A fitted model's guesses for known or invented materials.

crystal, space group, system, method, result
AlCd2Ga3S6Se2, P1, -, ML-r2SCAN+rVV10, mean lattice thermal conductivity with one isotope of each element at 300 K by the Boltzmann equation in r2SCAN 5.1 W/(m K)
NO4Zr, P-1, calculated at 300 K, ML-DFT (r2SCAN), isotopically pure lattice thermal conductivity 3.00 W/(m K)